# Surrogate-model predictions for possibly hypothetical materials

- Ba2S6ScTa (No. 14): ML-r²SCAN conduction-band effective mass 0.38 m_e
- non-crystalline iron-silicon-boron (81 at.% Fe, 9 at.% Si and 10 at.% B): ML-r²SCAN (remark: a learned potential made the glass; the modulus is about 15% above a fully relaxed glass's) elastic modulus (E) 158 GPa
- Cu3Se3Y (No. 148): ML-r²SCAN static dielectric constant 16.5
- BaCaF4 (I41/amd): ML-r²SCAN+U conduction-band effective mass 0.57 m_e
- Co2P2Sr (No. 139): ML-r²SCAN (remark: without LO-TO splitting) highest Γ-point phonon frequency 380 cm⁻¹
- non-crystalline niobium-tin-germanium (74 at.% Nb, 3 at.% Sn and 23 at.% Ge): ML-r²SCAN with HSE06's shift (remark: a learned potential made the glass; this method failed a lab check) predicted Tauc gap 2.79 eV
- NpO6W (No. 7): ML-r²SCAN+U (remark: without LO-TO splitting) highest Γ-point phonon frequency 993 cm⁻¹
- germanium-antimony-tellurium-sulfur glass (32 at.% Ge, 18 at.% Sb, 42 at.% Te and 8 at.% S): ML-r²SCAN+rVV10 (remark: a learned potential made the glass) ΔE_form 0.03 eV per atom
- AlAs(001)–VB2 interface: ML-r²SCAN interfacial energy γ 1.97 J m⁻²
- amorphous Al57Hf24Ti14La5 oxide: ML-r²SCAN+rVV10 (remark: a learned potential made the glass) ΔE_form -3.41 eV per atom
- R-3m RbLaO2(10-14) grown on Pbcm PbO(100): ML-r²SCAN+rVV10 with HSE06 band edges barrier height for holes going from RbLaO2 to PbO 0.51 eV
- InSe (P63/mmc), (0001) surface, from the bulk band edges: ML-r²SCAN+rVV10 VBM depth below vacuum 5.54 eV
- K3Tl2PdI9 (R3): ML-r²SCAN+rVV10, without spin-orbit coupling conduction-band effective mass 1.18 m_e
- YSn3 on diamond(111): ML-r²SCAN interfacial energy γ 2.90 J m⁻²
- R-3m RbHoS2(11-20) on Fm-3m KBr(100): ML-r²SCAN+rVV10 with HSE06 band edges (remark: 4f levels left out) barrier height for holes going from RbHoS2 to KBr 1.68 eV
- AuLu on amorphous HfSiO4: ML-r²SCAN (remark: a learned potential made the glass; this method failed a lab check) Φm,eff 3.80 eV